A fitted model's guesses for known or invented materials (not first-principles results)

crystal & space group & theory & result \\
\hline
monoclinic K₂Na₂MnCo₂H₁₃ & C2/m & ML-r²SCAN & separation of the two highest valence bands in the VBM spin channel 0.831 eV \\
Ba8NbNi3Pd3 & I4/mmm & ML-r2SCAN+rVV10 & Young's modulus 26.7 GPa \\
BaSr3Tl4F12 & P-1 & ML-r2SCAN shifted to the HSE06 gap & birefringence at 589 nm 0.0129 \\
monoclinic Ge₁₃H₁₃BrN₂Te₂ & P2₁ & ML-r2SCAN+rVV10 & electron DOS effective mass 1.67 m₀ \\